Rough figures, taken from calculations and perturbed at random

{"formula": "monoclinic ZrO2", "case": "1NN complex of Ta substituting for Zr with the Zr monovacancy", "xc": "approximate HSE06", "remark": "the host may rearrange around Ta_Zr–v_Zr(0); the host may rearrange around v_Zr(-1); v_Zr can rearrange into a lower defect", "binding energy (positive if they attract) (Ta_Zr(+1) + v_Zr(-1) → Ta_Zr–v_Zr(0)) [eV]": 0.37}
{"formula": "monoclinic HfO2", "sg": "P21/c", "case": "carbon substituting for oxygen next to indium on the hafnium site", "xc": "approximate HSE06", "neutral-state association energy [eV]": 3.67}
{"formula": "α-quartz SiO2", "case": "single F interstitial immediately neighbouring S substituting for O", "xc": "approximate HSE06", "remark": "F_i can rearrange into a lower defect", "pair binding energy at total charge +1 [eV]": 2.85}
{"formula": "diamond-cubic Ge", "sg": "Fd-3m", "case": "S_Ge-O_i complex", "xc": "approximate HSE06", "binding energy (positive if they attract) (between neutral defects) [eV]": 0.19}
{"formula": "4H-SiC", "case": "substitutional P on the Si sublattice paired with a C vacancy", "xc": "approximate HSE06", "binding energy of the +3 complex [eV]": -1.07}
{"formula": "wurtzite GaN", "sg": "P63mc", "case": "complex of carbon replacing a gallium atom and iron at a gallium site", "xc": "approximate HSE06", "pair binding energy at total charge 0 [eV]": 0.8}
{"formula": "corundum (Al2O3)", "case": "substitutional Ca on the Al site with Ca occupying one Al site as its nearest neighbour", "xc": "approximate HSE06", "binding energy (positive if they attract) (Ca_Al(-1) + Ca_Al(-1) → Ca_Al–Ca_Al(-2)) [eV]": -0.22}
{"formula": "zinc-blende GaAs", "sg": "F-43m", "case": "substitutional Mg on the Ga site adjacent to substitutional Ga on the As site", "xc": "approximate HSE06", "pair binding energy at total charge -2 [eV]": -0.14}
{"formula": "Si-I", "case": "nearest-neighbor pair of nitrogen substituting for silicon and an aluminum atom occupying a silicon site", "xc": "approximate HSE06", "binding energy, neutral complex from neutral partners [eV]": 2.2}